Estimates, from a fitted model

Columns: ML-estimated direct gap [eV]; ML-estimated thermal conductivity [W/(m K)]; ML-estimated Debye θ [kelvins]; ML-estimated volume per atom [Å³]; ML-estimated enthalpy of formation [eV/at.]
AlSb2, 0.83 6.9 246 27 -0.16
ZnBW₂O₈ (#2), 4.31 2.90 373 11.1 -2.22
BaHoCuSe₃, 2.14 1.17 222 25 -1.79
Li₇Ti₂I₃N₄, 2.87 2.32 308 17.1 -1.15
Pb₀.₅Sr₀.₅Ti₀.₉₉Mn₀.₀₁O₃, 3.51 2.71 407 12.2 -2.98
Eu₃Rb₂Ti₂Te₈ (#220), 0.87 0.72 136 35 -1.36
Nd₃Ta₃W₃N₁₄, 2.17 3.76 378 13.2 -1.07
K₂PdSi₂, 1.52 2.01 240 28 -0.28
Rb₄BeP₂Pd₂N₈, 2.52 3.69 309 16.8 -0.48
Cu2Os2O7, 0.25 6.2 399 10.7 -0.98
SrCa₂P₂ (#164), 2.69 4.23 322 28 -1.33
Ba₂Ca₂Bi₂Se, 0.88 0.80 180 36 -1.36
Ga₂PtCl₈, 3.50 1.15 158 27 -1.11
SnSe0.03S0.97 (Pnma), 1.28 1.29 222 25 -0.53
Pr₄S₀.₀₆Se₂.₉₄N₂, 1.81 2.19 245 24 -2.00
Ga₁.₉₂Fe₀.₀₈O₃, 4.36 9.2 559 10.5 -2.22
BaNdCuTe₃, 1.36 0.95 179 32 -1.43
SrGeS₃, 3.44 1.20 270 25 -1.31
RuS₁.₇₂₈Se₀.₁₉₂, 1.66 12.6 514 15.0 -0.68
Na₂GeP₂, 1.96 2.86 299 23 -0.41
NdHSe, 2.03 3.23 321 18.4 -1.61
Al₄In₅GaAs₁₀ (#216), 1.49 5.1 293 25 -0.42
Sr3Mg2Zr5N10, 2.09 5.3 570 13.2 -1.61
LaTeAgS (#166), 1.98 1.00 197 27 -1.44
Ru₀.₄I₀.₆S₁.₉₇, 1.60 3.09 185 26 -0.23
SrGaCuSe₃, 2.20 0.96 232 24 -1.17
HgHoNaSe₃, 2.19 0.74 174 26 -1.31
CdSiN₂, 3.98 14.3 556 11.8 -0.72
Hg3N2, 0.99 3.06 140 18.4 0.44
H₁₈Bi₂C₃N₃Br₉, 3.11 0.81 169 16.2 -0.44
PrBO₃ (praseodymium borate), 6.33 2.66 465 12.1 -3.40
SeSn₂S (#62), 1.12 1.23 201 25 -0.49